A fitted model's guesses for real and hypothetical materials (not first-principles results)

We ran ML-r²SCAN on the (11-1) surface plane of HgTi3S6 (space group C2/m, monoclinic) and found that its electron work function is 5.3 eV.
When SnZnAlOx glass (Sn:Zn:Al = 35:33:32) is calculated with ML-r²SCAN+rVV10 (remark: a learned potential made the glass), the E_form is -2.2 eV/atom.